Surrogate-model predictions

compound  case  method  remark  location of ε(+7/+5) above the valence band edge [eV]
monoclinic HfO2  nearest-neighbor pair of Te substituting for O and a N atom occupying an O site  ML-estimated HSE06  shallow levels aren't counted  0.81